{"formula": "Zr-Fe-Ga compound Zr₂FeGa₆", "sg": "C2/m", "case": "(0 1 0) surface plane", "xc": "ML-r2SCAN", "surface energy [J m⁻²]": 1.3}
{"formula": "cesium protactinium ruthenium oxide (CsPaRuO₆)", "sg": "Fdd2", "xc": "ML-r2SCAN", "valence-band hole effective mass [m_e]": 7}
{"formula": "titanium iridium oxide (Ti₁₅IrO₃₂)", "sg": "C2", "xc": "ML-HSE06", "optical dielectric constant": 5.8}
{"formula": "amorphous tin aluminum silicon bismuth oxide (Sn₀.₄₉Al₀.₁₉Si₀.₁₆Bi₀.₁₆O₁.₈₂₅)", "xc": "ML-r2SCAN+rVV10", "remark": "a learned potential made the glass", "density [g/cm^3]": 5.7}